formula  space group  system  functional  remark  result
NaRbPbI4  I4mm, no. 107  -  ML-r²SCAN shifted to the HSE06 gap + SOC  -  predicted onset above band gap 0.00 eV
NbCu13  C2/m, no. 12  -  ML-r2SCAN  -  interband ε2 (0.75 eV) 61
amorphous Ni54Sc42Al4 oxide  -  -  ML-r²SCAN+rVV10  a learned potential made the glass  mean coordination of the cations 5.2
C16H12N2MnO8S4  P-1  -  ML-r2SCAN  -  r2SCAN gap without the coupling 1.3 eV
ScRu3Ga2  P-3m1  -  ML-r2SCAN  -  mean sound speed 3.4 km/s
La2Cu3Ge3  Amm2, no. 38  -  ML-r2SCAN  -  elastic constant (C66) 53 GPa
RbNaMnBr4  P2_1/m, no. 11  -  ML-r²SCAN+U+rVV10  -  distance to the next conduction band of its spin 0.4 eV
SnZn4S8  F-43m, no. 216  -  ML-PBEsol  -  net moment 0.00 μB/atom
Te2As6Se2S4O  P1  at 300 K  ML-r²SCAN+rVV10  -  tunnelling percent of conductivity 13
SrCa5Se6  C2/m, no. 12  -  ML-r2SCAN  -  density 3.9 g/cm³
Ca3Ni5As4PS  Pm, no. 6  -  ML-r2SCAN  -  interband ε2 (5 eV) 7.4
AuZr7O16  P1, no. 1  -  ML-r²SCAN shifted to the HSE06 gap  -  refractive index at 589 nm 2.4
TiW5Ru3Sn  P4/nmm  -  ML-r2SCAN  -  states at the Fermi level 0.47 per eV per atom
Ni6Cu  C2/m, no. 12  -  ML-r2SCAN  -  magnetisation 0.64 T
BaCdPoSe  P6_3mc, no. 186  -  ML-r²SCAN+rVV10 shifted to the HSE06 gap  -  refractive index at 589 nm (along c) 2.9
Ag6Mn3Sn3Se4Te8  Cm  -  ML-r2SCAN  -  predicted least direct gap slope with log volume -1.4 eV